Estimates, from a fitted model

# ML-estimated thermal conductivity κ [W/(m K)]; ML-estimated θ_D [K]
MgGeP₂, 21.5 400
Ba₀.₁₂Ca₁.₈₈ZrS₄, 1.74 317
VMgHO₄, 3.67 555
CeSbRu, 2.27 237
Ge₃N₃.₇₁O₀.₁₈₇Pt₀.₀₃₃ (Fd3̄m), 20.2 654
Na6Si2S7, 1.41 296
Bi₂Zn₂Yb (P3̄m1), 1.92 164
Sn₂PdK₄S₈ (P1̄), 1.04 210